Values estimated by a neural network for real and hypothetical materials (not calculations)

Co5RhAl6 in Cmmm by ML-r2SCAN meta-GGA -> elastic constant (C33) 317 GPa
La-Pd-Bi compound La<sub>2</sub>PdBi in P2<sub>1</sub>/m, no. 11 by ML-r2SCAN meta-GGA -> elastic constant (C33) 85 GPa
Zr-Mn-Cr compound Zr<sub>4</sub>MnCr<sub>3</sub> in P4/mmm, no. 123 by ML-r2SCAN meta-GGA -> elastic constant (C33) 128 GPa
actinium bismuth rhodium oxide (AcBi<sub>2</sub>RhO<sub>8</sub>) in P2<sub>1</sub>/m, no. 11 by ML-r2SCAN meta-GGA -> elastic constant (C33) 173 GPa
Cs<sub>4</sub>PdP<sub>2</sub>S<sub>8</sub> in P-1, no. 2 by ML-r2SCAN meta-GGA -> elastic constant (C33) 30 GPa
Sc-Pd-Au compound Sc<sub>3</sub>Pd<sub>4</sub>Au<sub>4</sub> in Immm, no. 71 by ML-r2SCAN meta-GGA -> elastic constant (C33) 203 GPa
Li<sub>4</sub>VO<sub>4</sub>(OH) in Pnma, no. 62 by ML-r2SCAN meta-GGA -> elastic constant (C33) 101 GPa
RbCu2ICl2 in P21/m by ML-r2SCAN+rVV10 -> elastic constant (C33) 35 GPa
GdGaAl in P-62m by ML-r2SCAN meta-GGA -> elastic constant (C33) 137 GPa
Ga<sub>3</sub>AsSe<sub>3</sub> in Pmm2, no. 25 by ML-r2SCAN+rVV10 -> elastic constant (C33) 76 GPa
La-Pd-Al compound La<sub>2</sub>Pd<sub>2</sub>Al in C2/c, no. 15 by ML-r2SCAN meta-GGA -> elastic constant (C33) 113 GPa
Sc6As5Te in C2/m by ML-r2SCAN+rVV10 -> elastic constant (C33) 154 GPa